Q: What does ML-r2SCAN meta-GGA give for Pu₂O₂(SrN₂) in P-3m1, #164?
A: The estimated band gap including spin-orbit coupling is 0.2 eV.

Task: estimate the ML-r2SCAN meta-GGA result for ScNb4Al7Ga5Ru5 in F222.
Answer: elastic tensor component C66 93 GPa

Task: estimate the ML-r2SCAN meta-GGA result for K2AgPO4 in P21/m (at 300 K).
Answer: phonon thermal diffusivity D_ph 0.4 mm²/s

Q: What does ML-r2SCAN shifted to the HSE06 gap give for CsYCu5AgS5 in P-1?
A: The direct-transition absorption onset at α = 10 × 10⁴ cm⁻¹ is 2.8 eV.